Estimates from a network trained on simulations for possibly hypothetical materials

Calculations on the point defect Mg(In) in As2 Ga1 In1 (P-4m2) with ML-HSE06 (remark: further charges may be stable) yield a (0/-) acceptor level above the valence band of 0.02 eV.
With ML-r2SCAN with HSE06 band edges, we obtain for the point defect Al(Zr) in wadeite (K2ZrSi3O9) (remark: further charges may be stable) a (0/-) acceptor level above the valence band of 2.11 eV.
With ML-r2SCAN with HSE06 band edges, we obtain for Fe on In's site in InAl3As4 (P-43m) (remark: further charges may be stable) a (0/-) acceptor level above the valence band of 1.03 eV.
With ML-r2SCAN+rVV10 with HSE06 band edges, we obtain for the point defect Mn(Tb) in K1 S2 Tb1 (R-3m) (remark: further charges may be stable; 4f levels left out) a (0/-) acceptor level above the valence band of 1.38 eV.
With ML-r2SCAN with HSE06 band edges, we obtain for the point defect Zr(Ba) in Ba1 Nb6 O24 Zr4 (R-3) (remark: further charges may be stable) a (0/-) acceptor level above the valence band of 4.60 eV.
Calculations on the point defect V(Y) in S3 Y1 (P21/m) with ML-r2SCAN+rVV10 with HSE06 band edges (remark: further charges may be stable) yield a (0/-) acceptor level above the valence band of 0.87 eV.
Calculations on the point defect C(N) in N5 P3 (C2/c) with ML-DD-RSH-CAM (remark: further charges may be stable) yield a (0/-) acceptor level above the valence band of 2.19 eV.
With ML-r2SCAN with HSE06 band edges, we obtain for the point defect P(i) in Li4 Mg1 P2 (R-3m) (remark: further charges may be stable) a (0/-) acceptor level above the valence band of 1.00 eV.
With ML-r2SCAN with HSE06 band edges, we obtain for the point defect Mg(Ga) in Al3 Ga1 P4 (P-43m) (remark: further charges may be stable) a (0/-) acceptor level above the valence band of 0.12 eV.
With ML-r2SCAN with HSE06 band edges, we obtain for Ag vacancy in AgInSe2 (Pna21) (remark: further charges may be stable) a (0/-) acceptor level above the valence band of 0.05 eV.
With ML-r2SCAN+rVV10 with HSE06 band edges, we obtain for the point defect Te(i) in Al2 Sr1 Te4 (P-1) (remark: further charges may be stable) a (0/-) acceptor level above the valence band of 1.70 eV.
With ML-HSE06, we obtain for the point defect Te(C) in C14H14ClN (P-1) (remark: further charges may be stable) a (0/-) acceptor level above the valence band of 3.52 eV.
With ML-r2SCAN with HSE06 band edges, we obtain for the point defect Ca(i) in Ca5 N5 Ta1 (Pbcm) (remark: further charges may be stable) a (0/-) acceptor level above the valence band of 2.55 eV.
With ML-DD-RSH-CAM, we obtain for the point defect Mg(Ca) in As2 Ca1 Mg2 (P-3m1) (remark: further charges may be stable) a (0/-) acceptor level above the valence band of 2.19 eV.
With ML-HSE06, we obtain for the point defect Sc(In) in Cd1 In1 P1 S1 (R3m) (remark: further charges may be stable) a (0/-) acceptor level above the valence band of 2.11 eV.
Calculations on Al on Er's site in RbErS2 (R-3m) with ML-DD-RSH-CAM (remark: further charges may be stable; 4f levels left out) yield a (0/-) acceptor level above the valence band of 3.78 eV.
Calculations on the point defect C(P) in Na1 P1 (P212121) with ML-HSE06 (remark: further charges may be stable) yield a (0/-) acceptor level above the valence band of 0.86 eV.
Calculations on the point defect In(Sn) in foordite SnNb2O6 with ML-HSE06 (remark: further charges may be stable) yield a (0/-) acceptor level above the valence band of 1.30 eV.
With ML-HSE06, we obtain for interstitial H in Lu(SeO3)F (P21/m) (remark: further charges may be stable) a (0/-) acceptor level above the valence band of 3.35 eV.
Calculations on the point defect V(Te) in Al1 In1 O6 Te1 (P-31c) with ML-r2SCAN with HSE06 band edges (remark: further charges may be stable) yield a (0/-) acceptor level above the valence band of 2.38 eV.
Calculations on the point defect Ga(In) in In1 Sb1 (F-43m) with ML-DD-RSH-CAM (remark: further charges may be stable) yield a (0/-) acceptor level above the valence band of 0.71 eV.
Calculations on the point defect V(Ca) in Au1 Ca2 P1 (Fm-3m) with ML-r2SCAN with HSE06 band edges (remark: further charges may be stable) yield a (0/-) acceptor level above the valence band of 0.00 eV.
Calculations on the point defect Ta(O) in Bi2 Ca1 O9 Ta2 (C2/m) with ML-DD-RSH-CAM (remark: further charges may be stable) yield a (0/-) acceptor level above the valence band of 3.97 eV.
With ML-HSE06, we obtain for the point defect N(Te) in kesterite-type Cu2ZnGeTe4 (remark: further charges may be stable) a (0/-) acceptor level above the valence band of 0.04 eV.